Learned estimates of DFT results for possibly hypothetical materials (not simulated directly)

At the ML-DFT (r2SCAN) level, Na₂B₁₂H₁₂ (P2₁/c, No. 14) shows an estimated band gap of 6.1 eV.